compound  symmetry  system  theory  remark  result
ZrMo2O8(001) with a TiSi(001) overlayer  -  -  ML-r²SCAN+rVV10 with HSE06 band edges  this method failed a lab check  n-SBH 0.42 eV
Y5Zn3  P63/mcm  Zn and Y on each other's sites, charge: 0  ML-r²SCAN  -  formation energy of a pair of neighbouring anti-site defects 1.71 eV
glassy Si0.9Hf0.1O2  -  -  ML-r²SCAN+rVV10  a learned potential made the glass  formation energy per atom -3.03 eV/atom
Pd3Pt on amorphous HfO2  -  -  ML-r²SCAN  a learned potential made the glass  work of separation W_sep without relaxation 1.38 J/m²
Sc3GaGe3  C2/m, No. 12  -  ML-r²SCAN+rVV10  -  predicted E_gap 0.00 eV
Gd6Mn2Al2S7O7  P6_3, No. 173  F_S defect  an ML model of the study of a defect (r²SCAN+rVV10, against HSE06's band edges)  further charges may be stable  defect formation enthalpy at mid-gap EF under the growth conditions most favourable to the defect 0.80 eV
melt-quenched amorphous Mo78B16Ta6  -  -  ML-r²SCAN  a learned potential made the glass; the modulus is about 15% above a fully relaxed glass's  Young's modulus of elasticity 196 GPa
AgHg2AlTe4  I-42m  Mg on Al's site  ML-r²SCAN+rVV10 with HSE06 band edges  further charges may be stable  trap level Et − Ev (+/0) 0.01 eV
Mg6AlS6Cl12  P-1, No. 2  -  ML-r²SCAN  -  shear modulus 8.6 GPa
BaV(PO4)2  C2/m, No. 12  -  ML-r²SCAN+U  without LO-TO splitting  highest optical phonon frequency at Γ 1182 cm^-1
Ca4IrO6  R-3c, No. 167  (01-12) face  ML-r²SCAN  -  workfunction 2.59 eV
GaAs/In0.3125Al0.6875P on In0.375Ga0.625As(001)  -  -  ML-HSE06 + SOC  this method failed a lab check  conduction band step from GaAs to In0.3125Al0.6875P 0.19 eV